Machine-learning estimates, not calculations

compound	space group	system	functional	remark	result
4H-SiC	-	phosphorus–platinum complex (P_C–Pt_Si)	surrogate hybrid DFT (HSE06)	shallow levels aren't counted	(+/0) CTL above the VBM 0.93 eV
α-Al2O3	R-3c	W on Al's site next to interstitial Cu	ML-predicted hybrid DFT (HSE06)	-	binding energy of the complex for (W_Al-Cu_i)^- formed from W_Al^2- + Cu_i^+ (positive if bound) 2.24 eV
ordered Hf0.5Zr0.5O2	#7	lithium–oxygen complex (Li_Hf–O_Zr), compositionally ordered alloy	estimated hybrid DFT (HSE06)	shallow levels aren't counted	(7-/8-) CTL above the VBM 5.56 eV
A-type La2O3	-	boron–vacancy complex (B_La–Va_O)	ML-hybrid DFT (HSE06)	-	binding energy of the complex for (B_La-Va_O)^4+ formed from B_La^2+ + Va_O^2+ (positive if bound) 0.44 eV
ferroelectric orthorhombic HfO2	-	tantalum–tungsten complex (Ta_Hf–W_Hf)	ML-predicted hybrid DFT (HSE06)	shallow levels aren't counted	(2+/+) CTL above the VBM 3.32 eV
Ge-I	-	zinc-vacancy complex (Zn_Ge–Va_Ge)	ML-hybrid DFT (HSE06)	shallow levels aren't counted	(-/2-) CTL above the VBM 0.29 eV
diamond-cubic Si	-	migration of the As_Si–Va_Si pair, doubly negative	ML-predicted hybrid DFT (HSE06)	-	migration barrier 1.24 eV
monoclinic ZrO2	-	iron interstitial migration, singly positive	ML-DFT (r2SCAN)	-	migration barrier 2.72 eV
α-quartz SiO2	-	yttrium–vacancy complex (Y_Si–Va_Si)	ML-hybrid DFT (HSE06)	-	binding energy of the complex for (Y_Si-Va_Si)^+ formed from Y_Si^+ + Va_Si^0 (positive if bound) 4.04 eV
wurtzite GaN	-	chlorine–hydrogen complex (Cl_N–H_i)	surrogate hybrid DFT (HSE06)	shallow levels aren't counted	(3+/+) CTL above the VBM 1.59 eV
β-Ga2O3	#12	molybdenum–iron complex (Mo_Ga–Fe_i)	surrogate hybrid DFT (HSE06)	-	binding energy of the complex for neutral pair from neutral constituents (positive if bound) 0.22 eV
zinc blende GaAs	-	gallium–magnesium complex (Ga_As–Mg_Ga)	ML-hybrid DFT (HSE06)	shallow levels aren't counted	(+/0) CTL above the VBM 0.13 eV
wurtzite ZnO	P63mc	Cu on Zn's site next to La on Zn's site	estimated hybrid DFT (HSE06)	shallow levels aren't counted	(+/0) CTL above the VBM 2.23 eV
bixbyite In2O3	Ia-3	Ge on In's site next to interstitial Mn	surrogate hybrid DFT (HSE06)	shallow levels aren't counted	(2+/+) CTL below the CBM 0.33 eV
SiGe	F-43m	La migration by the interstitial mechanism, ordered zinc-blende, charge +3	ML-predicted DFT (r2SCAN)	-	migration barrier 1.46 eV
cubic AlAs	-	sodium–nitrogen complex (Na_Al–N_i)	estimated hybrid DFT (HSE06)	shallow levels aren't counted	(2-/3-) CTL below the CBM 0.15 eV
zinc blende ZnTe	-	tantalum interstitial migration, net charge +4	surrogate DFT (r2SCAN)	-	migration barrier 1.57 eV
diamond (C)	-	magnesium–copper complex (Mg_C–Cu_i)	estimated hybrid DFT (HSE06)	-	binding energy of the complex for (Mg_C-Cu_i)^0 formed from Mg_C^- + Cu_i^+ (positive if bound) 3.41 eV
HfSiO4	I41/amd	interstitial Cl next to interstitial F	ML-predicted hybrid DFT (HSE06)	-	binding energy of the complex for neutral pair from neutral constituents (positive if bound) 3.11 eV
w-AlN	-	gallium–manganese complex (Ga_Al–Mn_i)	ML-hybrid DFT (HSE06)	shallow levels aren't counted	(0/-) CTL above the VBM 5.42 eV
rutile TiO2	-	calcium–niobium complex (Ca_Ti–Nb_Ti)	surrogate hybrid DFT (HSE06)	shallow levels aren't counted	(+/-) CTL above the VBM 0.5 eV
rhombohedral LaAlO3	#167	strontium–zirconium complex (Sr_La–Zr_Al)	ML-estimated hybrid DFT (HSE06)	-	binding energy of the complex for (Sr_La-Zr_Al)^+ formed from Sr_La^0 + Zr_Al^+ (positive if bound) 0.09 eV
rutile SnO2	P42/mnm	Sb on Sn's site next to Si on O's site	estimated hybrid DFT (HSE06)	shallow levels aren't counted	(3+/+) CTL above the VBM 1.79 eV